# Estimates from a network trained on simulations for real and hypothetical materials (not calculations)

| Compound | Symmetry | Case | Functional | Remark | E(+1/0) - E_VBM [eV] |
|---|---|---|---|---|---|
| BiGa(SeO3)3 | P212121 | Br on O's site | ML-HSE | further charges may be stable | 2.6 |
| SnGeO4 | I41/amd, #141 | B_Ge defect | ML-r²SCAN with HSE06 band edges | further charges may be stable | 0.8 |
| Sc4SeS5 | C2/m, #12 | Cl_S defect | ML-HSE | further charges may be stable | 0.9 |
| Mg5Zn3Cd2Se10 | P3m1, #156 | Se_Zn defect | ML-r²SCAN+rVV10 with HSE06 band edges | further charges may be stable | 0.4 |
| Hf3GeO8 | I-42m, #121 | Au_Hf defect | ML-HSE | further charges may be stable | 1.2 |
| ZrS2 | P63/mmc | Nb on Zr's site | ML-HSE | further charges may be stable | 1.0 |
| CaZn(CO3)2 | R-3 | Ba on O's site | ML-r²SCAN with HSE06 band edges | further charges may be stable | 3.5 |
| Bi2O2Se (bismuth oxyselenide) | R-3m, #166 | Se_Bi defect | ML-HSE | further charges may be stable | 0.8 |
| Ca3Al2P4 | C2/c, #15 | Si_Al defect | ML-r²SCAN with HSE06 band edges | further charges may be stable | 1.8 |
| KCdSb | P4/nmm, #129 | Pr_Cd defect | ML-r²SCAN+rVV10 with HSE06 band edges | further charges may be stable; 4f levels left out | 0.3 |
| Ag5La4Si4O16F | I-4, #82 | V_F defect | ML-HSE | further charges may be stable | 3.0 |
| Sr2SiO4 (distrontium silicate) | Pna21, #33 | La_Si defect | ML-DD-RSH-CAM | further charges may be stable | 2.4 |